Rough figures, taken from calculations and perturbed at random.

The approximate r2SCAN+rVV10 number for the rigid work of separation of monolayer GaSe on Cr(100) (remark: the sheet didn't stay whole) is 4.6 J/m2.
Our approximate r²SCAN estimate of the unrelaxed work of adhesion for largely disordered Tl3Ta on top of HfSiO4 (remark: a learned potential made the glass) is about 0.50 J/m2.
Approximate r²SCAN predicts the unrelaxed work of adhesion for PtZn on top of ZrO2 (remark: a learned potential made the glass) to be 1.91 J/m2.
The predicted rigid work of separation for the 1L h-BN/Pb(100) interface, using approximate r2SCAN+rVV10, is 0.01 J/m2.
For the unrelaxed work of adhesion for AuSc on top of HfSiO4 (remark: a learned potential made the glass), the approximate r²SCAN value is 1.64 J/m2.
Going by approximate r²SCAN, the unrelaxed work of adhesion for crystalline Zr3HfN4 on top of ZrO2, interfacial oxygen 7 nm⁻² (remark: a learned potential made the glass) should be 5.08 J/m2.
For the unrelaxed work of adhesion of W3Mg on amorphous Al2O3 (remark: a learned potential made the glass), approximate r²SCAN yields about 1.75 J/m2.
The approximate r²SCAN data give the unrelaxed work of adhesion for Mo3Nb on amorphous ZrO2 (remark: a learned potential made the glass) as 2.7 J/m2.
For Ni on amorphous HfSiO4 (remark: a learned potential made the glass), the unrelaxed work of adhesion at the approximate r²SCAN level of theory is 0.83 J/m2.
